Properties predicted by machine learning for materials that may not exist (not simulated directly)

When monoclinic CoKC4O4 (C2/c) is calculated with ML-r2SCAN meta-GGA, the elastic modulus c11 is 21 GPa.